Estimates only: a machine-learned model predicted what each named method would give, and no value below is a calculation or measurement. Some random noise has been added.

According to ML-predicted DFT-r2SCAN, the segregation energy for N at an interstitial site sitting between the ZrSi2 film and the Si(110) surface (remark: an idealized interface) equals -2.0 eV.
In the case of interstitial C next to interstitial Ru in 3C-SiC (F-43m), the binding energy (positive if they attract) (between neutral defects) from ML-predicted DFT-HSE06 is 1.9 eV.
The ML-predicted DFT-HSE06 binding energy E<sub>b</sub> (neutral pair from neutral constituents, positive if bound) for a Ca–Ru defect pair (CaZr–RuSi) in zircon (ZrSiO<sub>4</sub>) is 2.4 eV.
Checked the ML-predicted DFT-r2SCAN segregation energy per dopant atom for an interface between Ti3Pt5 and Si(110) containing Bi occupying one Si site (remark: an idealized interface) and got -0.47 eV.
